Estimates, from a fitted model

Table. ML-estimated enthalpy of formation from the elements [eV/atom].
SnCS₃ | -0.15
Re$_{3}$H$_{12}$RuN$_{3}$O$_{14}$ | -1.02
Y$_{5}$Ni$_{3}$ | -0.35
AlReCl$_{7}$ | -1.19
CaRb$_{4}$Br$_{6}$ | -2.15
InHO | -0.96
cesium pentafluorotellurate(IV) (space group Pbcm, #57) | -2.49
CrFe$_{5}$O$_{8}$ | -1.79
CoAu | 0.10
ZrAlFe$_{2}$ | -0.35
Al$_{2}$TaNi | -0.50
Fe$_{2}$Si$_{2}$S$_{7}$ | -0.70
SiAs$_{2}$O$_{6}$F$_{2}$ | -2.04
Cs$_{2}$Nb$_{4}$Te$_{5}$ | -0.69
Al$_{2}$H$_{8}$CS$_{9}$ | -0.47
Cu1.44Na0.36Se | -0.41
Sr$_{2}$HN (space group Fd-3m, #227) | -0.74
MgH6Cl2N2 | -0.87
MoO(SeO$_{4}$) | -1.46
Li$_{8}$N$_{2}$O (space group I4$_{1}$md, #109) | -0.85
AsRhO$_{4}$ | -1.19
In$_{0.5121}$Sc$_{0.027}$Nb$_{3}$Te$_{4}$ | -0.53
AlH12Br3O6 | -1.21
Sr(HS)$_{2}$ | -1.10
Mn$_{2}$PBr$_{7}$ | -0.86
Al2(CN2)3 | -0.45
CaAs2 | -0.77
Ni$_{2}$FeGa | -0.26
YbGa$_{3}$ | -0.47
Pd3Ru (space group Pm-3m) | 0.08
BaGaTc2O6F7 | -2.30
Ce2SnSe5 | -1.57